Estimates for ideal, clean interfaces

a monoclinic TaAs₂ (101̄)/hexagonal NbSe₂ (0001) stack was studied in ML-estimated r2SCAN+rVV10, where its work per unit area to separate the interface into two free surfaces equals 0.5 J/m².

Within ML-estimated r2SCAN+rVV10, Pm-3m FeNi3(110) on Pnma SrGd2O4(001) (remark: this method failed a lab check: work of separation) is found to have a work per unit area to separate the interface into two free surfaces of 1.7 J/m².

Within ML-estimated r2SCAN+rVV10, an orthorhombic Bi₂Al₄O₉ (100)/cubic KZnF₃ (110) stack is found to have a work per unit area to separate the interface into two free surfaces of 0.7 J/m².

P-3m1 Sb2Te(0001) on P-3m1 ZrSe2(0001) was studied in ML-estimated r2SCAN+rVV10 (remark: this method failed a lab check: work of separation), where its work per unit area to separate the interface into two free surfaces equals 0.3 J/m².

a monoclinic TaAs₂ (101̄)/hexagonal Zr₂InN (0001) stack was studied in ML-estimated r2SCAN+rVV10, where its work per unit area to separate the interface into two free surfaces equals 3.2 J/m².

Within ML-estimated r2SCAN+rVV10, a cubic HfRu (110)/cubic TiC (100) stack is found to have a work per unit area to separate the interface into two free surfaces of 3.4 J/m².

a cubic YSe (100)/cubic BaSnO₃ (100) stack was studied in ML-estimated r2SCAN+rVV10 (remark: this method failed a lab check: work of separation), where its work per unit area to separate the interface into two free surfaces equals 3.5 J/m².

Within ML-estimated r2SCAN+rVV10, B-terminated AlB₂ (0001) with an Os (0001) overlayer (remark: this method has passed no lab check, and failed one on pairs that react) is found to have a reversible work per unit area to separate the interface into two free surfaces of 4 J/m².

a cubic GeTe (111)/InSe (0001) (P6̄m2) stack was studied in ML-estimated r2SCAN+rVV10, where its work per unit area to separate the interface into two free surfaces equals 0.3 J/m².

a cubic Nb (110)/cubic HfMo₂ (111) stack was studied in ML-estimated r2SCAN+rVV10, where its work per unit area to separate the interface into two free surfaces equals 5.4 J/m².

Within ML-estimated r2SCAN+rVV10, a cubic ErMg (111)/cubic YRh₂ (111) stack is found to have a work per unit area to separate the interface into two free surfaces of 3.8 J/m².

a trigonal Ag₂F (011̄1)/orthorhombic IrGe (001) stack was studied in ML-estimated r2SCAN+rVV10, where its work per unit area to separate the interface into two free surfaces equals 1.8 J/m².